# Surrogate-model predictions for known or invented materials (not calculations)

Crystal, Method, Remark, Contact angle (CA) [deg]
Ti₂N(101)–Ir(111) interface, ML-r2SCAN+rVV10, this method failed a lab check, 61
TiN(001) on Ta2B(101) (CuAl2 structure), ML-r2SCAN+rVV10, this method failed a lab check, 42
LaGaO₃(120)–Bi(0001) interface, ML-r2SCAN+rVV10, this method failed a lab check, 75
V-terminated V₃Si(111)–Co(0001) interface, ML-r2SCAN+rVV10, this method failed a lab check, 49
LiYF₄(101)–V(110) interface, ML-r2SCAN+rVV10, this method failed a lab check, 137
RuAl(110) on Na2O(111) (antifluorite structure), ML-r2SCAN+rVV10, this method failed a lab check, 142
C54-structured TiSi₂(001)–Rh(111) interface, ML-r2SCAN+rVV10, this method failed a lab check, 16
LiNbO₃(112̄0)–Li(110) interface, ML-r2SCAN+rVV10, this method failed a lab check, 0
Mo-terminated Mo₃Si(001)–Ni(111) interface, ML-r2SCAN+rVV10, this method failed a lab check, 44
Rh(111) on W2C(101) (ζ-Fe2N structure), ML-r2SCAN+rVV10, this method failed a lab check, 43
Hf-terminated HfB₂(0001)–Ir(111) interface, ML-r2SCAN+rVV10, this method failed a lab check, 3
polar orthorhombic hafnia-structured ZrO₂(210)–Y(0001) interface, ML-r2SCAN+rVV10, this method failed a lab check, 28